Q: What does ML-HSE06 hybrid DFT give for CrMo2Se4 [C2/m, No. 12]?
A: The predicted band gap is 0.07 eV.

Task: estimate the ML-r2SCAN meta-GGA result for Sr3In2Al4 [P-4m2].
Answer: predicted band gap 0.00 eV

Task: estimate the ML-HSE06 + spin-orbit coupling result for the junction between In0.5625Ga0.4375As0.125P0.875 and Al0.1875In0.8125As on a (001) InP substrate (remark: this method failed a lab check).
Answer: electron barrier from the first layer into the second -0.30 eV

Q: What does ML-r2SCAN+rVV10 with HSE06 band edges give for interstitial H in GaAlSb2 [I-42d] (in the growth that favours it most) (remark: further charges may be stable)?
A: The formation energy with Fermi level in mid gap is 1.71 eV.

Task: estimate the ML-r2SCAN+rVV10 result for CuAlSi2N4 [I-4, No. 82].
Answer: mean electron effective mass 0.47 m_e

Task: estimate the ML-r2SCAN+U result for Ti4O6PF [Cm, No. 8].
Answer: bulk modulus 143 GPa

Q: What does ML-r2SCAN meta-GGA give for TaSi3C4 [P63/m]?
A: The predicted band gap is 0.00 eV.

Q: What does ML-r2SCAN meta-GGA give for amorphous Fe58Nb36B6 oxynitride with 45% N (remark: a learned potential made the glass)?
A: The static dielectric constant is 22.8.

Q: What does ML-r2SCAN meta-GGA give for BaZrAs2 [R3m, No. 160]?
A: The predicted band gap is 0.00 eV.

Task: estimate the ML-r2SCAN+rVV10 result for the Cd(10-10)/1L-PtTe2 junction.
Answer: unrelaxed work of separation 0.52 J/m²

Q: What does ML-HSE06 hybrid DFT give for BaY6Se4(PSe4)4 [P-1, No. 2]?
A: The static dielectric constant is 12.3.

Task: estimate the ML-r2SCAN+rVV10 result for the K3AlTe3 (100) surface [P2_1/c, No. 14].
Answer: ionization energy 4.06 eV

Q: What does ML-r2SCAN+rVV10 with HSE06 band edges give for Pna21 MgGeN2(010) on R-3 Y6WO12(01-12)?
A: The valence offset (film less substrate) is 1.07 eV.

Task: estimate the ML-DFT (PBEsol) result for Ti7CuSiGe3 [P-62m, No. 189].
Answer: predicted band gap 0.00 eV

Task: estimate the ML-r2SCAN meta-GGA result for Sr3Ga2N4 [Cmmm, No. 65].
Answer: formation energy -0.72 eV/atom

Q: What does ML-r2SCAN+rVV10 give for monolayer PtTe2 on Nb(110)?
A: The unrelaxed work of separation is 2.02 J/m².

Task: estimate the ML-r2SCAN meta-GGA result for BiCoNiP2 [I-4m2, No. 119].
Answer: shear modulus 39.4 GPa

Q: What does ML-DFT (PBEsol) give for Lu3AsSeS [Imm2, No. 44]?
A: The phonon-limited resistivity at 300 K is 19.8 μΩ cm.

Task: estimate the ML-r2SCAN+U result for Mg2TiO3 [C2/m, No. 12] (remark: without LO-TO splitting).
Answer: highest zone-center phonon frequency 588 cm-1

Q: What does ML-HSE06 hybrid DFT give for C6H2K2N2O4 [Pnma, No. 62]?
A: The electronic permittivity is 2.61.

Q: What does ML-r2SCAN+rVV10 give for Ba2YBiSe5 [P-1, No. 2]?
A: The shear modulus is 23.7 GPa.

Q: What does ML-r2SCAN+rVV10 give for amorphous Al61Te39 (remark: a learned potential made the glass)?
A: The density is 4.10 g/cm³.

Q: What does ML-r2SCAN meta-GGA give for the S–As antisite pair in Sc8As4PS3 [R-3m, No. 166] (charge: 0)?
A: The energy to exchange two nearby atoms is 0.12 eV.

Q: What does an ML model of a dielectric-dependent hybrid + spin-orbit coupling give for KNbO3/Sr0.5Pb0.5HfO3 on Ba0.5Pb0.5TiO3(001) (remark: this method failed a lab check)?
A: The electron barrier from the first layer into the second is 1.90 eV.

Q: What does ML-r2SCAN+rVV10 give for Sc4MnAs4Se5 [R3, No. 146]?
A: The bulk modulus is 73 GPa.

Q: What does ML-r2SCAN meta-GGA give for the point defect V_Ca^0 in Sr6Ca3Cr2O12 [P2_1, No. 4] (Ca-rich)?
A: The formation energy is 5.53 eV.

Q: What does ML-r2SCAN meta-GGA give for the PbTi/a-SiO2 interface (remark: a learned potential made the glass; this method failed a lab check)?
A: The effective work function is 4.14 eV.

Task: estimate the ML-r2SCAN meta-GGA result for NdVO4 [P21/c] (remark: without LO-TO splitting).
Answer: highest zone-center phonon frequency 921 cm-1

Task: estimate the ML-r2SCAN meta-GGA result for Ce2Fe6Mo6C3 [Fd-3m, No. 227].
Answer: mean linear thermal expansion at 300 K 7.7 ppm/K

Q: What does ML-HSE06 hybrid DFT give for NbSe [P2_12_12_1, No. 19]?
A: The predicted band gap is 0.00 eV.

Task: estimate the ML-HSE06 hybrid DFT result for the point defect F_O in Ba3(TaO4)2 [R-3m, No. 166] (remark: further charges may be stable).
Answer: transition level above valence band (0/-1) 5.44 eV

Task: estimate the ML-r2SCAN with hybrid band edges result for 4H-SiC with an a-Si0.7Tm0.3O1.85 overlayer (remark: a learned potential made the glass; this method failed a lab check; 4f levels left out).
Answer: electron barrier 2.05 eV